# Output of a DFT surrogate

Li₂MnSi₄SnO₁₃ (C2/m)
functional: ML-r2SCANh
electronic permittivity: 3.1

NaGaCr₂O₈ (C2/m)
functional: ML-DFT-HSE06
electronic permittivity: 3.4

CuZnV₂O₇ (C2)
functional: ML-r2SCAN and HSE06
electronic permittivity: 4.0

Sr₂Gd₂Hf₂MnO₁₁ (P2₁)
functional: ML-HSE06, on the structure from r2SCAN+U
electronic permittivity in HSE06: 4.5

BiScTe₃ (R3m)
functional: ML-DFT-HSE06
electronic permittivity: 14

Lu₆ScIn₅O₁₈ (Cm)
functional: ML-DFT-HSE06
electronic permittivity: 3.8

strontium orthotitanate (P4₂/ncm)
functional: ML-r2SCAN0
electronic permittivity: 4.0

ZrSi₂O₆ (C2/c)
functional: ML-HSE06, on the structure from r2SCAN
electronic permittivity in HSE06: 2.9

ZnNiAsPO₇ (P1̄)
functional: ML-DFT-r2SCAN
electronic permittivity by r2SCAN: 3.6

Sr₂CaSb₂O₈ (I4₁/a)
functional: ML-DFT-r2SCAN
electronic permittivity by r2SCAN: 3.4

RbTeCN (P2₁/c)
functional: ML-r2SCAN and r2SCAN+rVV10
electronic permittivity: 3.2

SrLaAgSe₃ (Cmcm)
functional: ML-DFT-r2SCAN
electronic permittivity: 6.5

Mn₂AuGaO₆ (P1)
functional: ML-r2SCAN+U and HSE06
electronic permittivity: 6.5

Si2CO2 (P3)
functional: ML-DFT-HSE06
electronic permittivity: 3.4

Ga₄SnS₄ (Pa3̄)
functional: ML-HSEsol
electronic permittivity: 7.2

Mn₂ZrO₆ (P4₂/mnm)
functional: ML-HSE06, on the structure from r2SCAN+U
electronic permittivity: 6.8